Rough figures, taken from calculations and perturbed at random

corundum (Al2O3), nearest-neighbour pair of Ca substituting for Al and H at an interstitial site by approximate HSE06 -> E_C − ε(+2/+1) 7.56 eV
cubic Sc2O3 [Ia-3], complex of the O vacancy and a vacant O site by approximate HSE06 -> CBM-referenced depth of ε(0/-1) 0.56 eV
h-BN [P63/mmc], Be_B substitutional defect next to one Be atom in place of a host B atom by approximate HSE06 -> 0/-1 transition level relative to the CBM (downward) 4.99 eV
cubic BAs, Si on As's site next to a vacancy of As by approximate HSE06 (remark: Si_As–v_As(+1) can rearrange into a lower defect; Si_As–v_As(0) can rearrange into a lower defect; at or just beyond a band edge in HSE06) -> depth of the +1/0 level below the CBM 2.04 eV
diamond (C), B_C-S_C pair by approximate HSE06 -> E_C − ε(+1/0) 1.38 eV
HfZrO4 [Pc], O monovacancy and N at a site normally held by O on neighbouring sites, an ordered alloy by approximate HSE06 (remark: a level of N_O–v_O may be missing) -> E_C − ε(0/-1) 1.43 eV